ML-r²SCAN+rVV10 gives Al₃PSe₃ (P2₁/c) (remark: without LO-TO splitting) a maximum zone-center phonon frequency (no LO-TO splitting) of 491 cm⁻¹.
ML-DFT-r2SCAN predicts that BaZnGe (P63/mmc) has an electron-phonon resistivity at 300 K of 80 μΩ·cm.
ML-DFT-r2SCAN predicts that Zn dissolved in Al at 400 K has an intergranular segregation free energy of -0.16 eV.
ML-RPBE gives In₉Si₂BiAs₆(110) (C2) an E_ads(N) from RPBE of 0.83 eV.
ML-r²SCAN+rVV10 predicts that Al (111) on a ZnGa₂O₄ (001) (spinel structure) substrate (remark: this method failed a lab check) has an interfacial cleavage energy of 1.43 J m⁻².
ML-r²SCAN+rVV10, without spin-orbit coupling, averaged at 300 K, over all directions gives Cu4Ag2Ge3S9 (Imm2) a direction-averaged hole mass of 0.80 m₀.
ML-r²SCAN+rVV10 with HSE06 band edges predicts that Fm-3m Ag(110) on Fm-3m NaBr(110) (remark: this method failed a lab check) has a Schottky barrier Φ_n of 1.93 eV.
ML-r²SCAN+rVV10 predicts that OsSn₇Zn₈Cu₈Ag₈Se₃₂ (I4̄) has a G of 19.4 GPa.